Estimates from a network trained on simulations for real and hypothetical materials:

According to an ML model of the study of a defect (r2SCAN, against HSE06's band edges), H_i in monoclinic Ba2ZnO3 [#15] (remark: further charges may be stable) has a defect's formation energy in mid-gap, under the growth that favours it of 0.9 eV.